Calculated results with some random noise added

approximate HSE06 predicts that a vacancy left by a missing Cd atom in the first coordination shell of one Cl atom in place of a host Te atom in zinc-blende CdTe has a binding energy (positive if they attract) (Cl_Te(+1) + v_Cd(-2) → Cl_Te–v_Cd(-1)) of 1.12 eV.
approximate HSE06 gives C replacing a Si atom paired with Hf in place of one Si atom in α-quartz SiO2 (remark: C_Si–Hf_Si(-2) can rearrange into a lower defect; C_Si–Hf_Si(-2) has rearranged away from the named sites; the host may rearrange around C_Si–Hf_Si(-2); C_Si–Hf_Si can rearrange into a lower defect; some electrons of C_Si(-2) may be the host's own; the host may rearrange around C_Si(-2)) a pair binding energy (C_Si(-2) + Hf_Si(0) → C_Si–Hf_Si(-2)) of 2.52 eV.
approximate HSE06 gives the Al-on-Ge substitution and a single Si atom replacing Ge side by side in diamond-cubic Ge a pair binding energy for a Fermi level at mid-gap of -0.07 eV.
approximate HSE06 predicts that a Se_Si substitution next to an extra, interstitial Si atom in silicon (remark: Se_Si–Si_i(0) has rearranged away from the named sites) has a neutral complex dissociation energy of 3.15 eV.
approximate HSE06 predicts that a complex of Sr on the Hf site and substitutional Y on the Hf sublattice in HfZrO4 (Pc) (an ordered alloy) (remark: the host may rearrange around Sr_Hf–Y_Hf(+2); the host may rearrange around Sr_Hf(+2)) has a stabilization energy of the pair in Sr_Hf(+2) + Y_Hf(0) → Sr_Hf–Y_Hf(+2) of -0.01 eV.
approximate HSE06 predicts that the Lu_Hf-Zr_Hf pair in monoclinic HfO2 (P21/c) has a binding energy (positive if they attract) (Lu_Hf(-1) + Zr_Hf(0) → Lu_Hf–Zr_Hf(-1)) of 0.56 eV.
approximate HSE06 predicts that the 1NN complex of the Cl-on-O substitution with one Mg atom in place of a host Al atom in α-Al2O3 has a Fermi-level-dependent binding energy at mid-gap of 1.08 eV.
approximate HSE06 predicts that N on O's site next to interstitial F in monoclinic ZrO2 (P21/c) (remark: N_O–F_i(0) can rearrange into a lower defect; N_O–F_i can rearrange into a lower defect; the host may rearrange around F_i(0); F_i can rearrange into a lower defect) has a binding energy (positive if they attract) (between neutral defects) of 1.96 eV.
approximate HSE06 gives Cd on the In site paired with Zn at an In site in zinc-blende InP (remark: the host may rearrange around Cd_In–Zn_In(0)) a binding energy with pair and constituents neutral of 0.66 eV.
approximate HSE06 predicts that calcium in place of one aluminum atom paired with a vacancy on the aluminum site in wurtzite AlN (P63mc) (remark: Ca_Al–v_Al can rearrange into a lower defect; v_Al can rearrange into a lower defect) has a binding energy (positive if they attract) (Ca_Al(-1) + v_Al(-2) → Ca_Al–v_Al(-3)) of -0.49 eV.
approximate HSE06 gives a vacancy on the N site beside Si on the B site in bulk hexagonal BN (remark: Si_B–v_N(0) has rearranged away from the named sites) a complex binding energy for total charge 0 of 4.16 eV.
approximate HSE06 predicts that Si in place of one Ga atom next to a Si_Ga substitution in zinc-blende GaP has a E_B (neutral) of 0.3 eV.
approximate HSE06 predicts that the Si_In-Zn_Ga pair in CuAu-I ordered InGaAs2 (P-4m2) (an ordered alloy) has a charge-neutral pair binding energy of 0.99 eV.
approximate HSE06 predicts that the 1NN complex of the O vacancy with C on the O sublattice in β-Ga2O3 (C2/m) has a neutral binding energy of 0.28 eV.
approximate HSE06 predicts that Sn substituting for Ga next to a missing Ga atom in InGaZnO4 (P2/m) (an ordered alloy) (remark: v_Ga can rearrange into a lower defect) has a complex binding energy, Sn_Ga(+1) + v_Ga(-3) → Sn_Ga–v_Ga(-2) of 1.18 eV.
approximate HSE06 predicts that the first-neighbour pair formed by Al substituting for Zn and Al substituting for Zn in zinc-blende ZnSe has an energy released by the reaction Al_Zn(+1) + Al_Zn(+1) → Al_Zn–Al_Zn(+2) of -0.35 eV.